Estimates from a network trained on simulations for materials that may not exist

[ML-r2SCAN+U shifted to the HSE06 gap] tetragonal Ce2I3Sb in No. 88: refractive index at 589 nm for light polarized along c = 2.88
[ML-r2SCAN shifted to the HSE06 gap] orthorhombic BeO4Rh2 in No. 62: refractive index at 589 nm for light polarized along c = 2.75
[ML-r2SCAN+rVV10 shifted to the HSE06 gap] orthorhombic BaFeSe3Sn in No. 63: refractive index at 589 nm for light polarized along c = 3.64
[ML-r2SCAN shifted to the HSE06 gap] monoclinic Be2Cs3H7 in No. 15: refractive index at 589 nm for light polarized along c = 1.72
[ML-r2SCAN+U shifted to the HSE06 gap] tetragonal CaO4Ti2 in No. 88: refractive index at 589 nm for light polarized along c = 2.17
[ML-r2SCAN shifted to the HSE06 gap + spin-orbit coupling] orthorhombic B5Ba2BrO9 in No. 34: refractive index at 589 nm for light polarized along c = 1.71
[ML-r2SCAN shifted to the HSE06 gap] tetragonal FrH2Na in No. 129: refractive index at 589 nm for light polarized along c = 1.80
[ML-r2SCAN shifted to the HSE06 gap] tetragonal CuLiO2Sr in No. 91: refractive index at 589 nm for light polarized along c = 2.02
[ML-r2SCAN+U shifted to the HSE06 gap] orthorhombic Mn2O4Sc in No. 74: refractive index at 589 nm for light polarized along c = 2.28
[ML-r2SCAN+U shifted to the HSE06 gap] rhombohedral Cd2F18MnW3 in No. 148: refractive index at 589 nm for light polarized along c = 1.60
[ML-r2SCAN+rVV10 shifted to the HSE06 gap] monoclinic BaPtCl6 (barium hexachloroplatinate(IV)) in No. 14: refractive index at 589 nm for light polarized along c = 2.13
[ML-r2SCAN+rVV10 shifted to the HSE06 gap] monoclinic Br4CsRbTl2 in No. 10: refractive index at 589 nm for light polarized along c = 1.92
[ML-r2SCAN shifted to the HSE06 gap + spin-orbit coupling] orthorhombic Al5IO9Pb2 in No. 34: refractive index at 589 nm for light polarized along c = 1.96
[ML-r2SCAN+rVV10 shifted to the HSE06 gap] K2PbTiS4 in Fddd: refractive index at 589 nm for light polarized along c = 2.41
[ML-r2SCAN shifted to the HSE06 gap] rhombohedral C2O6RbSc in No. 148: refractive index at 589 nm for light polarized along c = 1.53
[ML-r2SCAN+rVV10 shifted to the HSE06 gap] orthorhombic GeIn4Te7 in No. 31: refractive index at 589 nm for light polarized along c = 3.60
[ML-r2SCAN+U shifted to the HSE06 gap] tetragonal CdCoMg30O32 in No. 123: refractive index at 589 nm for light polarized along c = 1.73
[ML-r2SCAN+U shifted to the HSE06 gap] rhombohedral HoMn3O12V4 in No. 148: refractive index at 589 nm for light polarized along c = 2.92
[ML-r2SCAN shifted to the HSE06 gap + spin-orbit coupling] Bi2SnS4 in Pnma: refractive index at 589 nm for light polarized along c = 4.72
[ML-r2SCAN+rVV10 shifted to the HSE06 gap] orthorhombic BrClS2Sc2 in No. 25: refractive index at 589 nm for light polarized along c = 2.19
[ML-r2SCAN+U shifted to the HSE06 gap] orthorhombic Cd4Mn3O10 in No. 61: refractive index at 589 nm for light polarized along c = 2.63
[ML-r2SCAN+rVV10 shifted to the HSE06 gap] trigonal AgBr6FrPt in No. 149: refractive index at 589 nm for light polarized along c = 2.15
[ML-r2SCAN shifted to the HSE06 gap] orthorhombic LiS2Sm in No. 60: refractive index at 589 nm for light polarized along c = 2.48
[ML-r2SCAN shifted to the HSE06 gap + spin-orbit coupling] tetragonal MgSr3Te4 in No. 87: refractive index at 589 nm for light polarized along c = 2.64